Machine-learning estimates, not calculations

With ML-estimated HSE06, we obtain for the first-neighbour pair formed by Lu substituting for Hf and a single Fe atom replacing Hf in monoclinic HfO2 a stabilization energy of the pair in Fe_Hf(+1) + Lu_Hf(-1) → Fe_Hf–Lu_Hf(0) of 0.4 eV.
Calculations on a complex of substitutional strontium on the boron sublattice and interstitial chromium in zinc-blende BN with ML-estimated HSE06 yield a neutral binding energy of 4.54 eV.
With ML-predicted HSE06, we obtain for S in place of one O atom next to a missing O atom in periclase (MgO) a binding energy associated with S_O(0) + v_O(+2) → S_O–v_O(+2) of 0.65 eV.
Calculations on Ba interstitial in the +2 charge state in β-Ga2O3 with surrogate HSE06 yield a migration enthalpy of 1.03 eV.